Surrogate-model predictions

Calculations on a Zr2Ni(101)/CdF2(111) stack with ML-estimated r2SCAN+rVV10 (remark: this method failed a lab check: work of separation) yield a work of separation of 2.5 J/m². Calculations on Fm-3m TaC(100) on Immm Rb2PtS2(001) with ML-estimated r2SCAN+rVV10 (remark: this method failed a lab check: work of separation) yield a work of separation of 0.4 J/m².